formula, space group, case, method, remark, result
"Ge₀.₆₅₆₂₅Si₀.₃₄₃₇₅/Ge₀.₆₈₇₅Si₀.₃₁₂₅ heterojunction, pseudomorphic on Si₀.₄₀₆₂₅Ge₀.₅₉₃₇₅(001)", -, -, ML-HSE06 with spin–orbit coupling, this method failed a lab check, conduction band offset of Si₀.₃₁₂₅Ge₀.₆₈₇₅ with respect to Si₀.₃₄₃₇₅Ge₀.₆₅₆₂₅ 0.02 eV
Ni₃Ge on a CdZnTe₂(001) substrate, -, -, ML-r2SCAN with HSE06 band edges, this method failed a lab check, electron Schottky barrier 0.75 eV
CaWO4, P2/c, "(011) surface, from the bulk band edges", ML-HSE06, -, ionisation energy 6.97 eV
MoB (molybdenum monoboride), Cmcm, (131) slab, ML-r2SCAN+rVV10, -, work function 4.60 eV
intermetallic V₃SnRhAu, P4/mmm, -, ML-r2SCAN, -, formation energy -0.26 eV atom⁻¹
SrGe₂O₅, P3̄, "Sr vacancy hopping, ion charge: 2, path: the easiest", ML-HSE06 on a learned potential's paths, -, E_mig 2.71 eV
cubic FeNi₃(111)/tetragonal CuBSe₂(110) stack, -, -, ML-r2SCAN+rVV10, this method failed a lab check, separation work 1.81 J m⁻²
RbBrO₃ (rubidium bromate), R3m, "(011̄2) slab, from the bulk band edges", ML-r2SCAN, -, ionisation energy 6.48 eV
"β-AlGa₀.₇₅In₀.₂₅O₃/β-Al₀.₇₅In₀.₅Ga₀.₇₅O₃ heterojunction, pseudomorphic on β-AlGaO₃(2̄01)", -, -, an ML model of a dielectric-dependent hybrid with spin–orbit coupling, this method failed a lab check, conduction band offset of β-Al₀.₇₅In₀.₅Ga₀.₇₅O₃ with respect to β-AlIn₀.₂₅Ga₀.₇₅O₃ -0.50 eV
Gd₂Zr₂O₇ (gadolinium zirconate), Fd3̄m, "Gd vacancy hopping, ion charge: 3, path: the easiest", ML-HSE06 on a learned potential's paths, -, E_mig 2.65 eV
"Al₀.₁₂₅Ga₀.₈₇₅As₀.₈₇₅Sb₀.₁₂₅/zinc selenide heterojunction, pseudomorphic on AlAs₀.₆₈₇₅P₀.₃₁₂₅(001)", -, -, ML-HSE06 with spin–orbit coupling, this method failed a lab check, conduction band offset of ZnSe with respect to Al₀.₁₂₅Ga₀.₈₇₅As₀.₈₇₅Sb₀.₁₂₅ -0.04 eV
intermetallic GdFe₃, R3̄m, -, ML-r2SCAN, -, Drude plasma frequency 2.74 eV
YSi₂ (yttrium disilicide), I4₁/amd, -, ML-r2SCAN, -, room-temperature resistivity 24.5 uOhm cm
Zn₃(AsO₄)₂ (zinc orthoarsenate), P2₁/c, -, ML-r2SCAN, without LO-TO splitting, ω_max(Γ) 896 cm^-1
Zr₆AgAs₂ (zirconium silver arsenide), P6̄2m, (112̄1) slab, ML-PBEsol, -, surface formation energy 1.75 J m⁻²
Sr₃CaO₄ (strontium calcium oxide), Imm2, "(132) slab, from the bulk band edges", ML-r2SCAN, -, ionisation energy 3.70 eV